# Neural-network predictions for known or invented materials

We ran ML-r2SCAN+rVV10 with HSE06 band edges on P63/mmc Ti2AlN(0001)/P3121 Te(10-10) (remark: this method failed a lab check) and found that its electron injection barrier is 0.4 eV.
When P63/mmc Sr(0001)/P63mc GaN(0001)B, coincidence cell 3 is calculated with ML-r2SCAN+rVV10 with HSE06 band edges (remark: this method failed a lab check), the electron injection barrier is 0.9 eV.
We ran ML-r2SCAN+rVV10 with HSE06 band edges on P21/c MoO2(010)/Pmc21 AlGaN2(100) [wurtzite (11-20)] (remark: this method failed a lab check) and found that its electron injection barrier is 2.1 eV.
When P63/mmc Dy(10-10)/P4/nmm LaCuOS(001) is calculated with ML-r2SCAN+rVV10 with HSE06 band edges (remark: this method failed a lab check; 4f levels left out), the electron injection barrier is 1.3 eV.
When Fm-3m Au(111)/F-43m GaAs(110) is calculated with ML-r2SCAN+rVV10 with HSE06 band edges (remark: this method failed a lab check), the electron injection barrier is 0.8 eV.
We ran ML-r2SCAN+rVV10 with HSE06 band edges on Fm-3m Cu(111) on Fm-3m NaF(100) (remark: this method failed a lab check) and found that its electron injection barrier is 4.0 eV.
We ran ML-r2SCAN+rVV10 with HSE06 band edges on P63/mmc Ti2AlC(0001)/P63/mmc CaIn2P2(10-10) (remark: this method failed a lab check) and found that its electron injection barrier is 1.3 eV.
When Pm-3m TmMg(110) on R-3m KPrTe2(10-14) is calculated with ML-r2SCAN+rVV10 with HSE06 band edges (remark: this method failed a lab check; 4f levels left out), the electron injection barrier is 0.2 eV.